Surrogate-model predictions

Within surrogate HSE06, the Cd–Ga complex (CdAl–GaAl) in wurtzite aluminum nitride (remark: shallow levels aren't counted) is found to have a (1+/0) donor level above the valence band of 0.21 eV.

Se on O's site next to W on Zr's site in monoclinic ZrO2 (P21/c) was studied in ML-HSE06 (remark: shallow levels aren't counted), where its (2-/3-) triple acceptor level above the valence band equals 5.21 eV.

Within ML-predicted HSE06, the Re–vacancy complex (ReAl–VO) in alpha-aluminium oxide (remark: shallow levels aren't counted) is found to have a (3-/4-) transition level above the valence band of 8.06 eV.